- α-W(110)/rhombohedral RbLaSe<sub>2</sub>(10-14): ML-r2SCAN+rVV10 with HSE06 band edges (remark: this method failed a lab check) barrier height Φ<sub>Bn</sub> 0.53 eV
- Fm-3m TaN(100) on Pnma BaCu2Se2(001): ML-r2SCAN+rVV10 with HSE06 band edges (remark: this method failed a lab check) barrier height Φ<sub>Bn</sub> 0.77 eV